Estimates for ideal, clean interfaces

formula, theory, remark, result
hexagonal TiSe(101̄0)/tetragonal Tb₂O₂Te(102) interface, ML-r2SCAN+rVV10, this method failed a lab check: work of separation, separation work 0.7 J m⁻²
Pnma PdGe(011) on Fdd2 Y3Ge5(011), ML-r2SCAN+rVV10, -, separation work 1.7 J m⁻²
cubic TiIr₃(111)/rhombohedral MoS₂(0001) interface, ML-r2SCAN+rVV10, this method failed a lab check: work of separation, separation work 1.9 J m⁻²
D0a TaNi₃(001)/tetragonal WSi₂(101) interface, ML-r2SCAN+rVV10, -, separation work 4.5 J m⁻²
hexagonal Si₃N₄(101̄0)/M'-GdTaO₄(010) interface, ML-r2SCAN+rVV10, -, separation work 1.6 J m⁻²
tetragonal Ba₂Nb₅O₉(001)/tetragonal BaZrN₂(001) interface, ML-r2SCAN+rVV10, this method failed a lab check: work of separation, separation work 2.8 J m⁻²
P63/mmc Tl(10-11) on P63/mmc WS2(0001), ML-r2SCAN+rVV10, this method failed a lab check: work of separation, separation work 0.4 J m⁻²
trigonal Ti₆O(101̄0)/orthorhombic ZrSi(001) interface, ML-r2SCAN+rVV10, -, separation work 3.5 J m⁻²
monoclinic Ga₂Se₃(010)/orthorhombic BaTiO₃(010) interface, ML-r2SCAN+rVV10, -, separation work 1 J m⁻²
orthorhombic BaAu₂P₄(001)/cubic ZnS(110) interface, ML-r2SCAN+rVV10, -, separation work 0.9 J m⁻²
cubic HfB₁₂(100)/tetragonal Ba₂OTe(001) interface, ML-r2SCAN+rVV10, this method failed a lab check: work of separation, separation work 1 J m⁻²
P63/mmc Zr2InN(0001) on Fm-3m ThO2(111), ML-r2SCAN+rVV10, this method failed a lab check: work of separation, separation work 1.7 J m⁻²
Ga(010) on Ti-ended Ti2AlC(0001) (211 MAX structure), ML-r2SCAN+rVV10, "this method has passed no lab check, and failed one on pairs that react", ideal work of separation (W_sep) 3.8 J m⁻²
fcc Ag(100)/cubic CdS(100) interface, ML-r2SCAN+rVV10, this method failed a lab check: work of separation, separation work 1 J m⁻²
α2-Ti₃Al(0001)/orthorhombic BaAg₂(011) interface, ML-r2SCAN+rVV10, -, separation work 1.9 J m⁻²
Pna21 MgGeN2(010) on Cmce Bi2TeO6(010), ML-r2SCAN+rVV10, -, separation work 2.7 J m⁻²